Formula & Symmetry & Functional & Remark & Result \\
\hline
a-Te0.48As0.35S0.17 & - & ML-HSE06 hybrid DFT & a learned potential made the glass & predicted gap without tail states 1.51 eV \\
MoN(0001) (δ-MoN structure)/TiN(001) interface & - & ML-r²SCAN+rVV10 & this method failed a lab check & work of separation 2.59 J/m² \\
V5MoTe4 & Cmmm, No. 65 & ML-r²SCAN+rVV10 & - & bulk modulus 46.7 GPa \\
IrTe5(1 0 0) surface & C2/m, No. 12 & ML-r2SCAN meta-GGA & - & surface energy 0.19 J/m² \\
H6BrNO8 & Pna2_1, No. 33 & ML-r²SCAN+rVV10 & - & bulk modulus 19.9 GPa \\
CeRuPH(1 1 1) surface & P4/nmm, No. 129 & ML-r2SCAN meta-GGA & - & work function 3.52 eV \\
Mg3Cu2 & P4/mbm, No. 127 & ML-r2SCAN meta-GGA & - & formation energy -0.03 eV per atom \\
amorphous Al52Ti38Ta10 oxide & - & ML-r2SCAN meta-GGA & a learned potential made the glass & predicted gap with tail states 3.10 eV \\